The following values are all machine-learning estimates of the named functional's results, rather than calculations or measurements. Some random noise has been added.

This section concerns In(101) on Al-ended AlB$_{2}$(0001) with F at a coverage of 0.57 ML between them (remark: this method has passed no lab check, and failed one on pairs that react), whose work of separation (relaxed separated slabs minus the joined interface, per unit area, with the impurity on its preferred side) in ML-predicted r2SCAN+rVV10 is 0.9 J/m^2.
The E_b (neutral pair from neutral constituents, positive = bound) obtained with ML-predicted DFT-HSE06 for La on a lattice site paired with Al on a lattice site in diamond-cubic Ge (Fd3̄m, No. 227) is 0.6 eV.
For Ge (germanium) containing H at an interstitial site attached to a vacancy whose nearest neighbours include two C, the sequential binding energy (energy with which the preformed neutral cluster holds one further neutral interstitial) expected from ML-predicted DFT-HSE06 is 3.4 eV.
Here the relaxed work of adhesion for the Ni(001)/N-ended ε-TaN-structured TaN(11-21) interface after the addition of B impurities at 1.2e15 cm⁻² (remark: this method has passed no lab check, and failed one on pairs that react) is given by ML-predicted r2SCAN+rVV10 as 2.9 J/m^2.
The value we adopt for the ML-predicted DFT-r2SCAN impurity-modified work of separation of an interface holding 8.6e14 atoms/cm² of C between Ru(0001) and ε-TaN-structured TaN(11-20) (remark: not checked against measurements) is 1.93 J/m^2.
The predicted relaxed work of separation for Pd(111) bonded to baddeleyite-structured ZrO$_{2}$(-111) with Cl at 11.3 atoms per nm² in between (remark: this method failed a lab check: a work of adhesion's change between two substrates), using ML-predicted r2SCAN+rVV10, is about 0.7 J/m^2.
This section concerns the C_Si substitutional defect at the boundary between Si(100) and a film of ScNiSi (remark: an idealized interface), whose segregation energy per dopant atom in ML-predicted DFT-r2SCAN is about -0.1 eV.
The ML-predicted DFT-r2SCAN best-site segregation energy (interface minus semiconductor interior) for Ga on the Si sublattice at the Si$_{3}$Ge(001) face beneath a layer of HfO$_{2}$ (remark: an idealized interface; a learned potential made the glass) is -0.2 eV.
The entry for the Sc(In)–N(i) pair in zinc-blende InP records the ML-predicted DFT-HSE06 pairing energy for neutral defects (> 0 is attractive) as 1.4 eV.
In the ML-predicted DFT-HSE06 description of substitutional Pd neighboring substitutional In in cubic diamond (C), the binding energy (positive if they attract) (between neutral defects) is 0.8 eV.
The ML-predicted DFT-HSE06 data give the binding energy (positive if they attract) (between neutral defects) for F on Se's site next to Re on Zn's site in zinc-blende ZnSe (F-43m) as 0.07 eV.
For reference, the ML-predicted DFT-r2SCAN segregation energy (final minus initial energy as the dopant leaves the semiconductor interior for the best interface site) for Pd$_{2}$Ge on Si(111) with an extra Na atom between lattice sites at the interface (remark: an idealized interface) is about -1.0 eV.
Within ML-predicted DFT-r2SCAN, the minimum segregation energy (interface minus semiconductor interior, at the most favourable site) for Zr$_{3}$Si$_{2}$ on Ge(110) with Ni at an interstitial site at the interface (remark: an idealized interface) comes to -1.96 eV.
For Mo$_{2}$C(101) covered first with S at a coverage of 0.71 ML and then with Pd(111) (remark: not checked against measurements), the ML-predicted DFT-r2SCAN film-substrate work of separation (including relaxation, with the impurity remaining on the surface where it is more stable) is about 1.50 J/m^2.
Entry for one Mg atom in place of a host Si atom where VGe$_{2}$ meets Si(111) (remark: an idealized interface): ML-predicted DFT-r2SCAN interfacial segregation energy (energy at the preferred interface site, taking the semiconductor interior as zero) = -3.2 eV.
